glassy Nb0.89Hf0.11O2.45 was studied in ML-r2SCAN meta-GGA (remark: a learned potential made the glass), where its static dielectric constant ε<sub>0</sub> equals 22.9.

amorphous Si59Mo38Y3 oxynitride with 42% N was studied in ML-r2SCAN meta-GGA (remark: a learned potential made the glass), where its static dielectric constant ε<sub>0</sub> equals 11.1.